Predictions of a model fitted to DFT for real and hypothetical materials (not calculations)

With ML-DFT-r2SCAN, we obtain for Ru2Pd5Pt4 (P-1) a plasma frequency ωp of 3.68 eV.

With ML-DFT-r2SCAN, we obtain for Y3Zn4In2 (C2/m) an estimated electronic band gap of 0.00 eV.

With ML-r2SCAN+rVV10 with HSE06 band edges, we obtain for the orthorhombic Sb2S3(100)/cubic MgAl2O4(100) interface a valence band offset ΔEv (positive if lower in MgAl2O4) of 2.82 eV.

Calculations on bilayer Na2Pt(OH)6 with ML-r2SCAN+rVV10 (remark: this method failed a lab check) yield a work of adhesion of 0.620 J/m^2.

Calculations on Ca5As2Te2 (Cmce) with ML-DFT-r2SCAN yield a modulus of rigidity of 25.3 GPa.

Calculations on K2SnI6 (P-31m) with ML-r2SCAN+rVV10 yield a hole mass of 1.79 m_0.

With an ML model of a dielectric-dependent hybrid+SOC, we obtain for Sr0.5Pb0.5SnO3/SrSnO3 on CaZrO3(001) (remark: this method failed a lab check) a conduction band offset ΔEc (positive if lower in Sr0.5Pb0.5SnO3) of -0.09 eV.

Calculations on amorphous Sr41Si35Al24 oxynitride with 32% N with an ML model of a learned potential yield a density ρ of 3.60 g cm⁻³.

Calculations on Mo in Ti at 600 K with ML-DFT-r2SCAN yield a grain-boundary segregation free energy ΔG_seg of -0.41 eV.

Calculations on amorphous Zr14.9Ta10.1Si6.6O68.4 with ML-DFT-r2SCAN (remark: a learned potential made the glass) yield a dielectric constant κ (static) of 15.9.

Calculations on amorphous Bi20.6Zr16.2O63.2 with ML-r2SCAN+rVV10 (remark: a learned potential made the glass) yield a density ρ of 7.24 g cm⁻³.

Calculations on the Y2SiO5(001)/Cu3Au(111) interface with ML-r2SCAN+rVV10 (remark: this method failed a lab check) yield an interfacial work of separation of 0.91 J/m^2.

With ML-r2SCAN+rVV10 with HSE06 band edges, we obtain for NbN(100)/single-layer GaSe (remark: this method failed a lab check) an electron barrier height of 0.38 eV.

Calculations on PdCu on diamond(110) with ML-DFT-r2SCAN yield an areal energy density of the interface of 4.36 J/m^2.

With ML-DFT-HSE06, we obtain for the (11-20) surface of NiCo3Cr8S16 (R3m) (from the bulk band edges) an E_vac − E_VBM of 6.26 eV.

Calculations on the (1 0 -1) surface of Rh3AgSb (P21/m) with ML-RPBE yield a *OOH adsorption energy ΔE from RPBE of 3.72 eV.